Learned estimates of DFT results (not simulated directly):

ML-r²SCAN+U run on CrF₆Ge [I4/mmm], single Cr ↔ Ge site swap, charge: 0 finished: energy to exchange two nearby atoms = 1.10 eV
ML-r²SCAN run on Au₃Ca₂Cr₅ [Ibam], single Au ↔ Cr site swap, charge: 0 finished: energy to exchange two nearby atoms = 0.50 eV
ML-r²SCAN+U run on NiV2O6 [P-1], Ni and V on each other's sites, charge: 0 finished: energy to exchange two nearby atoms = 1.77 eV
ML-r²SCAN run on CaIrS3 [Cmcm], Ca and Ir on each other's sites, charge: 0 finished: energy to exchange two nearby atoms = 3.32 eV
ML-r²SCAN+U run on As₃CaFe₃O₁₃ [P2₁/m], single Ca ↔ Fe site swap, charge: 0 finished: energy to exchange two nearby atoms = 2.03 eV
ML-r²SCAN run on Br₂GeN₂ [C2/m], single Ge ↔ Br site swap, charge: 0 finished: energy to exchange two nearby atoms = 3.44 eV
ML-r²SCAN run on HoCrC2 [Amm2], Cr and Ho on each other's sites, charge: 0 finished: energy to exchange two nearby atoms = 4.66 eV
ML-r²SCAN+U run on wolframite nickel(II) tungstate, single W ↔ Ni site swap, charge: 0 finished: energy to exchange two nearby atoms = 4.12 eV
ML-r²SCAN run on iridium triantimonide [Im3̄], single Ir ↔ Sb site swap, charge: 0 finished: energy to exchange two nearby atoms = 5.30 eV
ML-r²SCAN+rVV10 run on CuInSe₅Sn₂ [Cmc2₁], single Sn ↔ Cu site swap, charge: 0 finished: energy to exchange two nearby atoms = 0.81 eV
ML-r²SCAN run on SrZrO3 [Pm-3m], Sr and Zr on each other's sites, charge: 0 finished: energy to exchange two nearby atoms = 4.35 eV
ML-r²SCAN run on ordered Hf₀.₅Zr₀.₅O₂ [Cmmm], single Hf ↔ Zr site swap, charge: 0 finished: energy to exchange two nearby atoms = -0.07 eV
ML-r²SCAN+rVV10 run on Ba8P5At [I-4], At and Ba on each other's sites, charge: 0 finished: energy to exchange two nearby atoms = 3.65 eV
ML-r²SCAN+U run on AsCa₂O₆Sb [Cmce], single As ↔ Sb site swap, charge: 0 finished: energy to exchange two nearby atoms = 0.73 eV
ML-r²SCAN run on CaF₇Nb [P2₁/m], single Nb ↔ Ca site swap, charge: 0 finished: energy to exchange two nearby atoms = 4.29 eV
ML-r²SCAN run on CBi [P21], C and Bi on each other's sites, charge: 0 finished: energy to exchange two nearby atoms = 5.10 eV
ML-r²SCAN run on C₂Cr₃Ga₂Ta [P3m1], single C ↔ Ta site swap, charge: 0 finished: energy to exchange two nearby atoms = 7.09 eV
ML-r²SCAN+rVV10 run on AsRaRb [F4̄3m], single Rb ↔ Ra site swap, charge: 0 finished: energy to exchange two nearby atoms = 0.26 eV
ML-r²SCAN run on barium gadolinium tantalate [Fm3̄m], single Gd ↔ Ta site swap, charge: 0 finished: energy to exchange two nearby atoms = 2.26 eV
ML-r²SCAN run on Cu₄Sn₆Zr₃ [I4/mmm], single Cu ↔ Zr site swap, charge: 0 finished: energy to exchange two nearby atoms = 1.77 eV
ML-r²SCAN run on hafnium indium carbide [P6₃/mmc], single In ↔ Hf site swap, charge: 0 finished: energy to exchange two nearby atoms = 5.04 eV
ML-r²SCAN+rVV10 run on ordered AlSb₀.₅As₀.₅ [P4̄m2], single As ↔ Sb site swap, charge: 0 finished: energy to exchange two nearby atoms = -0.22 eV
ML-r²SCAN run on BaRe4B4 [P42/n], B and Ba on each other's sites, charge: 0 finished: energy to exchange two nearby atoms = 7.59 eV
ML-r²SCAN+rVV10 run on Ag₂AuSe₄Sn [I4̄2m], single Au ↔ Ag site swap, charge: 0 finished: energy to exchange two nearby atoms = 0.04 eV
ML-r²SCAN run on Ta6Ti3FeCoMo5 [Pm], Mo and Ta on each other's sites, charge: 0 finished: energy to exchange two nearby atoms = -0.26 eV
ML-r²SCAN run on AgNi [P6₃/mmc], single Ag ↔ Ni site swap, charge: 0 finished: energy to exchange two nearby atoms = 0.06 eV
ML-r²SCAN run on AlEuIn [P6₃mc], single In ↔ Al site swap, charge: 0 finished: energy to exchange two nearby atoms = 0.31 eV
ML-r²SCAN run on B₂CeRh₃ [P6/mmm], single Rh ↔ B site swap, charge: 0 finished: energy to exchange two nearby atoms = 2.19 eV
ML-r²SCAN run on Ag2RhF6 [P42/mnm], Ag and Rh on each other's sites, charge: 0 finished: energy to exchange two nearby atoms = 1.18 eV
ML-r²SCAN run on Cu₃O₂₀P₂Tm₆ [P2], single Cu ↔ P site swap, charge: 0 finished: energy to exchange two nearby atoms = 2.28 eV
ML-r²SCAN+rVV10 run on HgSe₃Zn₂ [Cmc2₁], single Hg ↔ Zn site swap, charge: 0 finished: energy to exchange two nearby atoms = 0.10 eV
ML-r²SCAN run on Li₃Ni₄O₈ [P6₃/mmc], single Ni ↔ Li site swap, charge: 0 finished: energy to exchange two nearby atoms = 1.70 eV